{"compound": "Zn2FeAl3O8", "space_group": "R-3m", "system": "(02-21) surface, from the bulk band edges", "method": "ML-r2SCAN+U", "ionization energy [eV]": 6.60}
{"compound": "Ge4Se9(320)", "space_group": "Pca2_1", "system": "from the bulk band edges", "method": "ML-r2SCAN", "ionization energy [eV]": 5.94}
{"compound": "Ge6Te2Se3S(010)", "space_group": "Cm", "system": "from the bulk band edges", "method": "ML-r2SCAN", "ionization energy [eV]": 4.56}
{"compound": "SnGeTe2", "space_group": "Pm", "system": "(010) surface, from the bulk band edges", "method": "ML-HSE06", "ionization energy [eV]": 4.26}
{"compound": "GaSbS(001)", "space_group": "Pbam", "system": "from the bulk band edges", "method": "ML-HSE06", "ionization energy [eV]": 5.62}
{"compound": "monoclinic BiSrO3(100)", "system": "from the bulk band edges", "method": "ML-HSE06", "ionization energy [eV]": 4.55}
{"compound": "Na3FeO3", "space_group": "P21/c", "system": "(010) surface, from the bulk band edges", "method": "ML-r2SCAN+U", "ionization energy [eV]": 4.06}
{"compound": "TlBrF", "space_group": "I4/mmm", "system": "(101) surface, from the bulk band edges", "method": "ML-HSE06", "ionization energy [eV]": 6.80}
{"compound": "TiHfCa2O6(32-51)", "space_group": "R-3", "system": "from the bulk band edges", "method": "ML-r2SCAN", "ionization energy [eV]": 6.53}
{"compound": "Hf3Ba4O10(010)", "space_group": "Fmm2", "system": "from the bulk band edges", "method": "ML-r2SCAN", "ionization energy [eV]": 3.96}
{"compound": "CaSiP2(110)", "space_group": "I-42d", "system": "from the bulk band edges", "method": "ML-HSE06", "ionization energy [eV]": 4.55}
{"compound": "V5Pr4Si4O22(02-3)", "space_group": "P-1", "system": "from the bulk band edges", "method": "ML-r2SCAN+U", "remark": "4f levels left out", "ionization energy [eV]": 4.49}
{"compound": "Au2TeO6", "space_group": "P21/c", "system": "(10-1) surface, from the bulk band edges", "method": "ML-HSE06", "ionization energy [eV]": 8.71}
{"compound": "AlHg2CuTe4(010)", "space_group": "Pmn2_1", "system": "from the bulk band edges", "method": "ML-HSE06", "ionization energy [eV]": 5.20}
{"compound": "Sc8Lu4Nd3AcO24(011)", "space_group": "P2_1/c", "system": "from the bulk band edges", "method": "ML-HSE06", "remark": "4f levels left out", "ionization energy [eV]": 6.28}
{"compound": "Eu2TlBr5(102)", "space_group": "I4/mcm", "system": "from the bulk band edges", "method": "ML-r2SCAN+rVV10", "ionization energy [eV]": 4.21}
{"compound": "Tl4CeY3S8", "space_group": "R-3m", "system": "(0001) surface, from the bulk band edges", "method": "ML-r2SCAN+rVV10", "ionization energy [eV]": 3.32}
{"compound": "H24C20S3N8O6(100)", "space_group": "P2", "system": "from the bulk band edges", "method": "ML-r2SCAN", "ionization energy [eV]": 5.04}
{"compound": "BiAsTe3(100)", "space_group": "P2_1/m", "system": "from the bulk band edges", "method": "ML-r2SCAN+rVV10", "ionization energy [eV]": 5.15}
{"compound": "VTiO4(101)", "space_group": "Pm", "system": "from the bulk band edges", "method": "ML-HSE06", "ionization energy [eV]": 7.31}
{"compound": "HfTlKTe3(100)", "space_group": "P2_1/m", "system": "from the bulk band edges", "method": "ML-HSE06", "ionization energy [eV]": 3.54}
{"compound": "VLiO3(201)", "space_group": "Pnma", "system": "from the bulk band edges", "method": "ML-r2SCAN", "ionization energy [eV]": 8.54}
{"compound": "AcH2F", "space_group": "P63/mmc", "system": "(0001) surface, from the bulk band edges", "method": "ML-HSE06", "ionization energy [eV]": 5.20}
{"compound": "LuSiO4(001)", "space_group": "C2/c", "system": "from the bulk band edges", "method": "ML-HSE06", "ionization energy [eV]": 8.41}
{"compound": "MoMn3O6(01-12)", "space_group": "R-3", "system": "from the bulk band edges", "method": "ML-HSE06", "ionization energy [eV]": 5.17}
{"compound": "LaTlNa2F8(101)", "space_group": "Pmmm", "system": "from the bulk band edges", "method": "ML-r2SCAN", "ionization energy [eV]": 8.44}
{"compound": "W2HfO8(100)", "space_group": "Pma2", "system": "from the bulk band edges", "method": "ML-HSE06", "ionization energy [eV]": 9.65}
{"compound": "ErO2H(10-1)", "space_group": "P2_1/m", "system": "from the bulk band edges", "method": "ML-r2SCAN", "remark": "4f levels left out", "ionization energy [eV]": 5.71}
{"compound": "Sc4BaO7(010)", "space_group": "Pmn2_1", "system": "from the bulk band edges", "method": "ML-r2SCAN", "ionization energy [eV]": 5.87}
{"compound": "ordered Ca0.2Sr0.8O(010)", "space_group": "C2/m", "system": "from the bulk band edges", "method": "ML-HSE06", "ionization energy [eV]": 4.53}
{"compound": "LuCuSrS3(100)", "space_group": "Cmcm", "system": "from the bulk band edges", "method": "ML-r2SCAN", "ionization energy [eV]": 4.37}
{"compound": "BiGd3O4Br4(100)", "space_group": "Amm2", "system": "from the bulk band edges", "method": "ML-r2SCAN", "ionization energy [eV]": 7.25}